These calculated values have been blurred a little, so none is exact

crystal	symmetry	system	method	remark	result
theta-Al2O3	C2/m	complex of an interstitial H atom and F occupying one O site at nearest-neighbour separation	approximate HSE06	-	pair binding energy at total charge +2 -0.43 eV
wurtzite AlN	P63mc	Al vacancy beside an Y atom occupying an Al site	approximate HSE06	Y_Al–v_Al can rearrange into a lower defect; v_Al can rearrange into a lower defect	binding energy of the complex formed via Y_Al(0) + v_Al(0) → Y_Al–v_Al(0) 0.38 eV
tetragonal SrTiO3	I4/mcm	nearest-neighbor pair of interstitial H and Nb substituting for Ti	approximate HSE06	sensitive to the host's soft mode; the perfect host can distort, which the reference lacks	energy lowering upon pairing, Nb_Ti(+1) + H_i(+1) → Nb_Ti–H_i(+2) -0.22 eV
GaP	F-43m	diffusing Zn interstitials with charge 0, zinc-blende	approximate r2SCAN	-	migration enthalpy (in all three dimensions) 1.25 eV